{"compound": "In0.1875Al0.25Ga0.5625As/InGaP (25% In) heterojunction on a (110) Al0.5625Ga0.4375As substrate", "method": "ML-HSE06+SOC", "remark": "this method failed a lab check", "conduction band offset ΔE_c (positive if lower in In0.1875Al0.25Ga0.5625As) [eV]": 0.10}
{"compound": "Al0.0625Ga0.9375As0.4375P0.5625/Si heterojunction on a (110) GaAs substrate", "method": "ML-HSE06+SOC", "remark": "this method failed a lab check", "conduction band offset ΔE_c (positive if lower in Al0.0625Ga0.9375As0.4375P0.5625) [eV]": -0.60}
{"compound": "In0.125Ga0.875As0.8125P0.1875/GaAsSb (43.75% Sb) heterojunction on a (001) GaAs substrate", "method": "ML-HSE06+SOC", "remark": "this method failed a lab check", "conduction band offset ΔE_c (positive if lower in In0.125Ga0.875As0.8125P0.1875) [eV]": 0.19}
{"compound": "InPSb (25% Sb)/AlAsSb (50% Sb) heterojunction on a (001) InAs substrate", "method": "ML-HSE06+SOC", "remark": "this method failed a lab check", "conduction band offset ΔE_c (positive if lower in InP0.75Sb0.25) [eV]": 0.67}
{"compound": "HgCdS (50% Hg)/InGaAs (18.75% In) heterojunction on a (001) GaAs substrate", "method": "ML-HSE06+SOC", "remark": "this method failed a lab check", "conduction band offset ΔE_c (positive if lower in Hg0.5Cd0.5S) [eV]": 0.81}
{"compound": "In0.8125Ga0.1875As0.5P0.5/Hg0.25Zn0.375Mg0.375S0.0625Se0.9375 on GaSb(001)", "method": "ML-HSE06+SOC", "remark": "this method failed a lab check", "conduction band offset ΔE_c (positive if lower in In0.8125Ga0.1875As0.5P0.5) [eV]": 0.30}
{"compound": "AlGaSb (62.5% Al)/InP heterojunction on a (001) InAs substrate", "method": "ML-HSE06+SOC", "remark": "this method failed a lab check", "conduction band offset ΔE_c (positive if lower in Al0.625Ga0.375Sb) [eV]": -0.91}
{"compound": "Hg0.125Zn0.875S0.5Te0.5/InGaAs (87.5% In) heterojunction on a (110) AlSb substrate", "method": "ML-HSE06+SOC", "remark": "this method failed a lab check", "conduction band offset ΔE_c (positive if lower in Hg0.125Zn0.875S0.5Te0.5) [eV]": -0.70}
{"compound": "InAlP (37.5% In)/GaSb heterojunction on a (110) GaAs substrate", "method": "ML-HSE06+SOC", "remark": "this method failed a lab check", "conduction band offset ΔE_c (positive if lower in In0.375Al0.625P) [eV]": -0.06}
{"compound": "AlGaAs (31.25% Al)/Si heterojunction on a (110) Si0.03125Ge0.96875 substrate", "method": "ML-HSE06+SOC", "remark": "this method failed a lab check", "conduction band offset ΔE_c (positive if lower in Al0.3125Ga0.6875As) [eV]": -0.62}
{"compound": "AlAs0.625Sb0.375/Al0.625Ga0.375As0.5625Sb0.4375 on InP(001)", "method": "ML-HSE06+SOC", "remark": "this method failed a lab check", "conduction band offset ΔE_c (positive if lower in AlAs0.625Sb0.375) [eV]": 0.20}
{"compound": "In0.4375Ga0.5625As0.9375Sb0.0625/InAlAs (6.25% In) heterojunction on a (001) InAs substrate", "method": "ML-HSE06+SOC", "remark": "this method failed a lab check", "conduction band offset ΔE_c (positive if lower in In0.4375Ga0.5625As0.9375Sb0.0625) [eV]": 0.77}